{"formula": "Fe42Co27B18Si13 metallic glass", "xc": "ML-DFT (r2SCAN)", "remark": "a learned potential made the glass; the modulus is about 15% above a fully relaxed glass's", "E-modulus [GPa]": 181}